Machine-learning estimates:

## monolayer ZrS2/PtTe
ML-r²SCAN+rVV10 results
work of separation without relaxation: 0.29 J m⁻²

## (100)-oriented CsRbSiSe2S surface (P2_1/c), from the bulk band edges
ML-DFT-HSE06 results
ionization potential (IP): 4.77 eV

## La6Ag5Au (Cmmm), (111) surface
ML-DFT-r2SCAN results
electron work function: 2.79 eV

## ZnCdSe (Zn fraction 0.5625)/ZnSeTe (Te fraction 0.25) heterostructure, (001) orientation, at the in-plane lattice constant of GaAs
ML-HSE06 + SOC results
remark: this method failed a lab check
band offset VBM(first layer) − VBM(second layer): -0.36 eV

## CoPt in contact with HfSiO4
ML-DFT-r2SCAN results
remark: a learned potential made the glass
ideal work of separation with unrelaxed surfaces: 0.94 J m⁻²

## cubic MgAu(110)/rhombohedral RbLaS2(10-14) interface, fit 2
ML-r²SCAN+rVV10 with HSE06 band edges results
remark: this method failed a lab check
n-SBH: 0.85 eV

## Ca5Ag3/diamond(111) interface
ML-r²SCAN with HSE06 band edges results
remark: this method failed a lab check
n-SBH: 4.05 eV

## Re(0001) on TiB(101) (FeB structure)
ML-r²SCAN+rVV10 results
remark: this method failed a lab check
work of separation: 4.77 J m⁻²

## RuRe in contact with Al2O3
ML-DFT-r2SCAN results
remark: a learned potential made the glass; this method failed a lab check
effective work function: 4.40 eV

## manganese sulfide (MnS3) (P2_1/m)
ML-optB86b-vdW results
predicted energy gap: 0.00 eV

## intermetallic BaIr3Al4 (P4/mmm)
ML-DFT-r2SCAN results
compression modulus: 86 GPa

## Ag3Sb/In2AsP(110) interface
ML-DFT-r2SCAN results
specific interfacial energy: 0.53 J m⁻²

## GdSc3O6 (Ia-3)
ML-DFT-r2SCAN results
compression modulus: 170 GPa

## ordered Sn0.5Ge0.5F2 (P2_12_12_1)
ML-r²SCAN+rVV10 results
electron effective mass: 1.23 m₀

## Sr0.5Ca0.5TiO3/KTa0.5Nb0.5O3 heterostructure, (001) orientation, at the in-plane lattice constant of K0.5Ag0.5Nb0.75Sb0.25O3
an ML model of a dielectric-dependent hybrid + SOC results
remark: this method failed a lab check
band offset CBM(second layer) − CBM(first layer): -0.49 eV

## Sn2(PO4)2(SeO4) (Cc)
ML-DFT-HSE06 results
predicted energy gap: 4.84 eV

## TaC on ZnO(000-1)
ML-r²SCAN with HSE06 band edges results
remark: this method failed a lab check
n-SBH: -0.02 eV

## crystalline AlW in contact with Al2O3
ML-DFT-r2SCAN results
remark: a learned potential made the glass
ideal work of separation with unrelaxed surfaces: 2.29 J m⁻²

## ZnP2 (P21/c), interstitial Ni
an ML model of the study of a defect (r²SCAN, against HSE06's band edges) results
remark: further charges may be stable
defect formation energy (DFE) with EF at the center of the band gap, under defect-favoring growth conditions: 1.52 eV

## glassy Ta2O5-HfO2-SrO-ZrO2 (29 mol% Ta2O5, 16.8 mol% SrO and 11.6 mol% ZrO2, balance HfO2)
ML-r²SCAN+rVV10 results
remark: a learned potential made the glass
mass per unit volume: 7.72 g/cm³

## monolayer BiOCl on Rh(111)
ML-r²SCAN+rVV10 with HSE06 band edges results
remark: this method failed a lab check
n-SBH: -0.11 eV

## Fm-3m ThGe(100) on F-43m CdS(110)
ML-r²SCAN+rVV10 results
remark: this method failed a lab check
work of separation: 1.06 J m⁻²

## SrPt6Sn6 (P6/mmm), (0001) surface
ML-DFT-r2SCAN results
electron work function: 4.32 eV

## ZnCdSe (Zn fraction 0.5625)/GaAs heterostructure, (001) orientation, at the in-plane lattice constant of GaAs0.5P0.5
ML-HSE06 + SOC results
remark: this method failed a lab check
band offset VBM(first layer) − VBM(second layer): -0.76 eV

## FeCoB2Au2F16 (P1)
ML-DFT-r2SCAN results
optical permittivity ε_opt: 2.81

## amorphous Al68Pd32 oxide
ML-DFT-r2SCAN results
remark: a learned potential made the glass
dielectric constant κ (static): 10.9

## cesium thallium arsenide (Cs2TlAs) (Amm2)
ML-r²SCAN+rVV10 results
electron effective mass: 0.73 m₀

## SrAg2SnSeS3 (P1)
ML-DFT-HSE06 results
optical permittivity ε_opt: 6.14

## amorphous As34Ta13Te34Se19
ML-r²SCAN+rVV10 results
remark: a learned potential made the glass
modulus of elasticity in tension: 23.3 GPa

## C16H14Cl2N4ONb (P-1)
ML-r²SCAN+rVV10 results
effective mass of holes: 16.2 m₀

## glassy Si0.63Mg0.34Hf0.03OxNy (N/(N+O) = 0.66)
ML-r²SCAN with HSE06's shift results
remark: a learned potential made the glass; this method failed a lab check
predicted Tauc gap energy ET: 4.52 eV

## (010)-oriented intermetallic Ce4Cd3Cu6Au2 surface (Cc)
ML-DFT-r2SCAN results
electron work function: 3.41 eV